Properties predicted by machine learning (not simulated directly)

## Ta2RuSb (P4332)
ML-r²SCAN results
mean interband ε2 from 800 to 2500 nm: 30

## Ba4As5Ga2 (P2/m, No. 10)
ML-r²SCAN results
mean interband ε2 from 800 to 2500 nm: 8

## Sc4Te2AsP (P2/m, No. 10)
ML-r2SCAN+rVV10 results
mean interband ε2 from 800 to 2500 nm: 7

## Sr3Ta8Zn27Ni7 (P6/mmm)
ML-r²SCAN results
mean interband ε2 from 800 to 2500 nm: 42

## Y2Rh2Al (C2/c)
ML-r²SCAN results
mean interband ε2 from 800 to 2500 nm: 40

## Th3Bi (P2_1/m, No. 11)
ML-r²SCAN results
mean interband ε2 from 800 to 2500 nm: 62

## Sr2Ge2Bi (P4/mbm, No. 127)
ML-r2SCAN+rVV10 results
mean interband ε2 from 800 to 2500 nm: 22

## NiPtIn4 (Cmmm, No. 65)
ML-r²SCAN results
mean interband ε2 from 800 to 2500 nm: 27

## ordered Zr6Al1.5In0.5Zn3Cu (Pmm2, No. 25)
ML-r²SCAN results
mean interband ε2 from 800 to 2500 nm: 38

## FeIrP6 (C2/m, No. 12)
ML-r²SCAN results
mean interband ε2 from 800 to 2500 nm: 5

## Ca3Mg3Zn4 (P4_2/mnm, No. 136)
ML-r²SCAN results
mean interband ε2 from 800 to 2500 nm: 51

## Hf4WC5 (I422)
ML-r²SCAN results
mean interband ε2 from 800 to 2500 nm: 27